compound & space group & functional & result \\
\hline
CsSbP$_2$O$_7$ & C2, no. 5 & ML-r2SCAN & direction-averaged coefficient of linear thermal expansion (CLTE) at 300 K 13.4 10⁻⁶/K \\
GeTiO$_4$ & I4$_1$md, no. 109 & ML-r²SCAN, quasi-harmonic to first order & direction-averaged linear expansion coefficient α$_L$(300 K) computed with the r2SCAN functional 6.9 10⁻⁶/K \\
Dy$_2$PdSb$_4$ & P$\bar{4}$m2, no. 115 & ML-r²SCAN+rVV10, quasi-harmonic to first order & direction-averaged linear expansion coefficient α$_L$(300 K) computed with the r2SCAN functional 12.1 10⁻⁶/K \\
Nb$_4$N$_3$ & I4/mmm, no. 139 & ML-r2SCAN & direction-averaged coefficient of linear thermal expansion (CLTE) at 300 K 6.0 10⁻⁶/K \\
MgNi3Si2 & P63/mmc & ML-r²SCAN, quasi-harmonic to first order & direction-averaged linear expansion coefficient α$_L$(300 K) computed with the r2SCAN functional 13.2 10⁻⁶/K \\
Dy$_9$Tl$_4$CdSb$_4$S$_{13}$ & I$\bar{4}$m2, no. 119 & ML-r²SCAN+rVV10, quasi-harmonic to first order & direction-averaged linear expansion coefficient α$_L$(300 K) computed with the r2SCAN functional 11.8 10⁻⁶/K \\
La$_2$PdZn$_7$ & P$\bar{4}$m2, no. 115 & ML-r²SCAN, quasi-harmonic to first order & direction-averaged linear expansion coefficient α$_L$(300 K) computed with the r2SCAN functional 15.9 10⁻⁶/K \\
ScLa2 & P63mc & ML-r²SCAN, quasi-harmonic to first order & direction-averaged linear expansion coefficient α$_L$(300 K) computed with the r2SCAN functional 11.2 10⁻⁶/K \\